Cu(111) on LiF(001) / ML-r²SCAN+rVV10 with HSE06 band edges / Schottky barrier height for electrons: 6.43 eV
Au(111) on LiNbO3(11−20) / ML-r²SCAN+rVV10 with HSE06 band edges / Schottky barrier height for electrons: 1.26 eV
Tl(0001) on AlF3(11−20) (rhombohedral trifluoride structure) / ML-r²SCAN+rVV10 with HSE06 band edges / Schottky barrier height for electrons: 1.03 eV
Rh(111) on ZnTiO3(10−14) / ML-r²SCAN+rVV10 with HSE06 band edges / Schottky barrier height for electrons: 1.75 eV